Surrogate-model predictions for materials that may not exist (not simulated directly)

Q: What does ML-r²SCAN shifted to the HSE06 gap give for orthorhombic RbSrNdTi3O9 in P212121?
A: The refractive index at 589 nm is 2.17.

Task: estimate the ML-r²SCAN result for Tl2Ta2VSe6 in R32.
Answer: states at Fermi level with spin-orbit coupling 0.237 per eV per atom

Q: What does ML-r²SCAN give for orthorhombic Na2CaCl4 in Pbam?
A: The vibrational free energy (100 K) is 23.1 meV/atom.

Task: estimate the ML-HSE06 with spin–orbit coupling result for the Al0.125Ga0.875As0.375Sb0.625–AlSb0.5As0.5 heterointerface (substrate: Ge(110)).
Answer: estimated first layer's gap 0.61 eV

Q: What does ML-r²SCAN+rVV10 give for ZnPbSbAs in P4/mmm?
A: The sunlight absorbed by an opaque piece is 32.0 %.

Q: What does ML-r²SCAN+U give for triclinic Li3CoO3 in P-1 (at T = 300 K)?
A: The lattice thermal conductivity is 6.1 W/(m K).

Task: estimate the ML-r²SCAN result for orthorhombic LaFe6Ga6 in Immm.
Answer: mean phonon frequency 174 cm-1

Task: estimate the ML-r²SCAN result for monoclinic Hg2Mg(BO3)2 in C2/c.
Answer: cohesive energy 4.79 eV/atom

Q: What does ML-r²SCAN+rVV10 give for monoclinic HgZn2Cd2S5 in C2/m?
A: The magnetic moment is 0.000 μB per atom.

Task: estimate the ML-r²SCAN+rVV10 result for monoclinic CsK5Br6 in C2/m.
Answer: distance to the next valence band 0.002 eV

Q: What does ML-r²SCAN give for monoclinic MoZrIr in P21/m?
A: The width of hyperbolic range is 0.000 eV.

Q: What does ML-r²SCAN+rVV10 shifted to the HSE06 gap give for hexagonal RbNpSe2 in P63/mmc?
A: The refractive index at long wavelengths is 2.45.

Q: What does ML-r²SCAN+U give for tetragonal CaNiBaF6 in P42nm?
A: The vibrational free energy (600 K) is -114 meV/atom.

Task: estimate the ML-r²SCAN+rVV10 result for orthorhombic rubidium cadmium tribromide in Pna21.
Answer: distance to the next conduction band 0.58 eV

Task: estimate the ML-HSE06 with spin–orbit coupling result for the GaSb0.8125As0.1875–Ga0.3125In0.6875P heterointerface (substrate: InP(001)).
Answer: estimated second layer's gap 1.33 eV

Q: What does ML-r²SCAN+rVV10 give for monoclinic RbAgS3 in C2/c?
A: The estimated least direct gap with spin-orbit coupling is 1.71 eV.

Q: What does ML-r²SCAN give for tetragonal TaV2Y in P4mm?
A: The formation energy with spin-orbit coupling is 0.08 eV/atom.

Q: What does ML-r²SCAN give for orthorhombic TaAl2Si6 in C222?
A: The colour CIELAB (L*) is 78.8.

Task: estimate the ML-r²SCAN result for TaSe(SeH) in Pm.
Answer: size of hydrostatic d 5.81 pC/N

Q: What does ML-r²SCAN+U shifted to the HSE06 gap give for hexagonal MnP2O7 in P63/m?
A: The refractive index at 589 nm (along c) is 1.95.

Task: estimate the ML-r²SCAN result for CrIr7 in Fm-3m.
Answer: density 19.5 g/cm³

Q: What does ML-r²SCAN give for ScCuAuZn in F-43m?
A: The mean phonon frequency is 129 cm-1.

Q: What does ML-HSE give for RbAg2VSe2S2 in Ama2?
A: The estimated least direct gap is 1.79 eV.

Q: What does ML-r²SCAN give for CrCo2AuN in P4/mmm?
A: The reflectance (dip in reflectance) is 43.5 %.